Values estimated by a neural network for known or invented materials (not calculations):

At the ML-r2SCAN+rVV10 level, bilayer GeP2 (remark: this method failed a lab check) shows a work of adhesion of 0.301 J m-2. According to ML-r2SCAN meta-GGA, the amorphous HfO2–crystalline TaVN2 interface, interfacial oxygen 7 nm⁻² (remark: a learned potential made the glass) has a W_sep (unrelaxed) of 4.07 J m-2. According to ML-r2SCAN with HSE06's shift, a-Si0.73B0.18Al0.09O1.86 (remark: a learned potential made the glass; this method failed a lab check) has an estimated Tauc optical gap of 7.73 eV. According to ML-r2SCAN+rVV10 with HSE06 band edges, Cd(0001) on CeO2(111) (fluorite structure) has an electron Schottky barrier of 0.84 eV. According to ML-r2SCAN meta-GGA, platinum zinc zirconium silicide (Pt2ZnZr2Si) (space group I-42d, #122) has a shear modulus of 51 GPa. At the ML-r2SCAN meta-GGA level, zirconium titanium boride (Zr2TiB3) (space group Pnma, #62) shows a ħω_p of 3.15 eV. According to ML-r2SCAN meta-GGA, CaGeO6Se (space group P312, #149) has an optical dielectric constant calculated with r2SCAN of 3.41. According to ML-r2SCAN+rVV10 with HSE06 band edges, C2/m TaAs2(20-1) on I4/mmm Sr2TiO4(001) (remark: this method failed a lab check) has an electron Schottky barrier of 1.50 eV. According to ML-r2SCAN+rVV10 with HSE06 band edges, Zr(0001) on ZrO2(−111) (baddeleyite structure) has an electron Schottky barrier of 1.02 eV. According to ML-r2SCAN meta-GGA, strontium holmium oxide (SrHo2O4) (space group Pnma, #62) has a conduction-band effective mass of 0.71 m₀. At the ML-HSE06 hybrid DFT level, hafnium zirconium oxide (Hf3Zr13O3) (space group Pm-3m, #221) shows an estimated bandgap of 0.00 eV. According to ML-HSE06 hybrid DFT, AcBaBiCuO5 (space group P4bm, #100) has an estimated bandgap of 1.74 eV. At the ML-r2SCAN+rVV10 level, a-Ca0.63Si0.37O1.37 (remark: a learned potential made the glass) shows an energy of formation of -3.25 eV atom⁻¹. According to ML-HSE06+SOC, the Hg0.25Cd0.6875Mg0.0625Te/InAlP (In content 56.25%) interface on InSb(001) (remark: this method failed a lab check) has a conduction band offset Ec(In0.5625Al0.4375P) − Ec(Hg0.25Cd0.6875Mg0.0625Te) of -0.14 eV. At the ML-r2SCAN+rVV10 with HSE06 band edges level, I incorporated on the Te sublattice in strontium magnesium telluride (SrMgTe2) (space group Pnma, #62) (remark: further charges may be stable) shows a (0/+) CTL above the VBM of 2.14 eV. At the ML-r2SCAN+rVV10 level, AcMnNi2Se3S (space group P63/mmc) shows a B0 of 78 GPa.